Al6 Ni1 Rh5 (Immm)
functional: ML-DFT-r2SCAN
imaginary dielectric function ε<sub>2</sub> (interband only) at 1.5 eV: 16